{"formula": "GeSe", "sg": "#160", "xc": "ML-DFT-HSE06", "estimated band-gap energy [eV]": 0.68}
{"formula": "49.1CaO-36.6SiO₂-14.3B₂O₃ glass (mol%)", "xc": "ML-r²SCAN with HSE06's shift", "remark": "a learned potential made the glass; this method failed a lab check", "estimated Tauc band gap [eV]": 6.46}